compound	theory	remark	ΦBn [eV]
Ti3InN(100) (Pm-3m)/SnO(001) (P4/nmm), coincidence cell 2	ML-r2SCAN+rVV10 with HSE06 band edges	this method failed a lab check	-0.15
Ti(10-10) (P6_3/mmc)/ZrO2(111) (Fm-3m)	ML-r2SCAN+rVV10 with HSE06 band edges	this method failed a lab check	0.91
Ni3Se2(10-11) (R32)/BaMgS2(001) (Pnma)	ML-r2SCAN+rVV10 with HSE06 band edges	this method failed a lab check	1.21
W2B(001) (I4/mcm)/MoO3(100) (Pnma)	ML-r2SCAN+rVV10 with HSE06 band edges	this method failed a lab check	0.19
Ta2AlC(0001) (P6_3/mmc)/SrSb2O6(11-20) (P-31m), coincidence cell 2	ML-r2SCAN+rVV10 with HSE06 band edges	this method failed a lab check	0.57
Pm-3m ScRh3(100) on Pnnm In4Se3(010)	ML-r2SCAN+rVV10 with HSE06 band edges	this method failed a lab check	0.09
I41md NbAs(101) on Fm-3m MgSe(100)	ML-r2SCAN+rVV10 with HSE06 band edges	this method failed a lab check	0.53
NiAl(110) (Pm-3m)/PbSe(100) (Fm-3m)	ML-r2SCAN+rVV10 with HSE06 band edges	this method failed a lab check	-0.16
Fm-3m Ag(111) on I-42d AgGaS2(110), fit 3	ML-r2SCAN+rVV10 with HSE06 band edges	this method failed a lab check	0.92
Hf2S(10-12) (P6_3/mmc)/HfO2(110) (Fm-3m)	ML-r2SCAN+rVV10 with HSE06 band edges	this method failed a lab check	0.82
Pbcn Mo2C(010) on C2/m AlWO4(20-1)	ML-r2SCAN+rVV10 with HSE06 band edges	this method failed a lab check	0.38
TiC(100) (Fm-3m)/BeS(110) (F-43m)	ML-r2SCAN+rVV10 with HSE06 band edges	this method failed a lab check	2.01
Pb(100) (Fm-3m)/Ba2Bi2O5(10-1) (P2_1/c)	ML-r2SCAN+rVV10 with HSE06 band edges	this method failed a lab check	0.52
Ti(10-11) (P6_3/mmc)/CsPbCl3(100) (Pm-3m)	ML-r2SCAN+rVV10 with HSE06 band edges	this method failed a lab check	0.66
LaTe(100) (Fm-3m)/CaCrO4(101) (I4_1/amd)	ML-r2SCAN+rVV10 with HSE06 band edges	this method failed a lab check	0.23
P4/nmm CuMnAs(001) on P21/m PbTi3O7(001), fit 2	ML-r2SCAN+rVV10 with HSE06 band edges	this method failed a lab check	0.68
Y3Ge4(001) (Cmcm)/Ag2O(110) (Pn-3m)	ML-r2SCAN+rVV10 with HSE06 band edges	this method failed a lab check	-0.07
LaCu2(10-11) (P6/mmm)/RbSmS2(10-14) (R-3m)	ML-r2SCAN+rVV10 with HSE06 band edges	this method failed a lab check; 4f levels left out	0.35
Ti(0001) (P6_3/mmc)/Bi2Te3(0001) (R-3m)	ML-r2SCAN+rVV10 with HSE06 band edges	this method failed a lab check	-0.65
TiAl(001) (P4/mmm)/Lu2O3(110) (Ia-3)	ML-r2SCAN+rVV10 with HSE06 band edges	this method failed a lab check	1.06
BaMoO3(111) (Pm-3m)/AgAlO2(10-10) (P6_3/mmc)	ML-r2SCAN+rVV10 with HSE06 band edges	this method failed a lab check	0.60
TiN(100) (Fm-3m)/Li3P(10-10) (P6_3/mmc), coincidence cell 2	ML-r2SCAN+rVV10 with HSE06 band edges	this method failed a lab check	-0.08
W2C(010) (Pbcn)/LiH(100) (Fm-3m)	ML-r2SCAN+rVV10 with HSE06 band edges	this method failed a lab check	0.98
WN(10-10) (P-6m2)/BaH2(100) (Pnma)	ML-r2SCAN+rVV10 with HSE06 band edges	this method failed a lab check	1.90
Ta2Si(112) (I4/mcm)/AgGaSe2(110) (I-42d)	ML-r2SCAN+rVV10 with HSE06 band edges	this method failed a lab check	0.20
R-3m MoB2(10-14) on Fm-3m Ar(110)	ML-r2SCAN+rVV10 with HSE06 band edges	this method failed a lab check	3.84
TaNi2(110) (I4/mmm)/Nd2O3(0001) (P-3m1)	ML-r2SCAN+rVV10 with HSE06 band edges	this method failed a lab check; 4f levels left out	1.60
Ni2Si(101) (Pnma)/HfS2(0001) (P-3m1)	ML-r2SCAN+rVV10 with HSE06 band edges	this method failed a lab check	0.27
PtCoO2(0001) (R-3m)/Ag2GeO3(011) (P2_12_12_1)	ML-r2SCAN+rVV10 with HSE06 band edges	this method failed a lab check	-0.01
LaZn5(10-10) (P6/mmm)/AlN(10-10) (P6_3mc)	ML-r2SCAN+rVV10 with HSE06 band edges	this method failed a lab check	2.72
YbHg(110) (Pm-3m)/HfSe3(001) (P2_1/m)	ML-r2SCAN+rVV10 with HSE06 band edges	this method failed a lab check	0.10
Cu(100) (Fm-3m)/InBO3(10-11) (R-3c)	ML-r2SCAN+rVV10 with HSE06 band edges	this method failed a lab check	1.36